Machine-learning estimates, not calculations

According to surrogate r2SCAN+rVV10, ZnPtF6(01-12) (R-3)/SnNb2O6(100) (C2/c) has an ideal work of separation (W_sep) of 0.4 J/m2.
At the surrogate r2SCAN+rVV10 level, Fe(100) (Im-3m)/SrZrO3(100) (Pm-3m) (remark: this method failed a lab check: work of separation) shows an ideal work of separation (W_sep) of 2.5 J/m2.
At the surrogate r2SCAN+rVV10 level, TaNi3(010) (Pmmn)/DyH2(110) (Fm-3m) shows an ideal work of separation (W_sep) of 2.9 J/m2.
At the surrogate r2SCAN+rVV10 level, Cmcm ZrGe2(001) on P63/m Si3N4(10-10) (remark: this method failed a lab check: work of separation) shows an ideal work of separation (W_sep) of 2.2 J/m2.
At the surrogate r2SCAN+rVV10 level, Ta2AlC(0001) (P63/mmc)/Pd7Se2(10-1) (P21/c) shows an ideal work of separation (W_sep) of 4.7 J/m2.
According to surrogate r2SCAN+rVV10, YPt3(110) (Pm-3m)/YMg(100) (Pm-3m) has an ideal work of separation (W_sep) of 4.4 J/m2.
According to surrogate r2SCAN+rVV10, AgGaSe2(101) (I-42d)/MgH2(110) (P42/mnm) has an ideal work of separation (W_sep) of 0.8 J/m2.
According to surrogate r2SCAN+rVV10, ScPt(110) (Pm-3m)/Cu3Al(001) (Pmmn) has an ideal work of separation (W_sep) of 2.7 J/m2.